# Values estimated by a neural network for real and hypothetical materials (not simulated directly)

## Pt5Ti3 (space group Cmmm)
ML-r2SCAN meta-GGA results
states at Fermi level with spin-orbit coupling: 0.586 per eV per atom

## La6In2Ag3Au (space group P3)
ML-r2SCAN meta-GGA results
states at Fermi level with spin-orbit coupling: 0.82 per eV per atom

## Sr-In-Zn-Sn compound SrInZnSn$_2$ (space group No. 119)
ML-r2SCAN meta-GGA results
states at Fermi level with spin-orbit coupling: 0.295 per eV per atom

## Mn-Ni compound Mn$_3$Ni (space group No. 225)
ML-r2SCAN meta-GGA results
states at Fermi level with spin-orbit coupling: 0.68 per eV per atom